Calculated results with some random noise added

crystal, space group, case, functional, transition level ε(0/+1) measured down from the CBM [eV]
alpha-quartz SiO2, No. 154, H-vacancy pair (H_i–V_Si), approximate hybrid DFT (HSE06), 6.09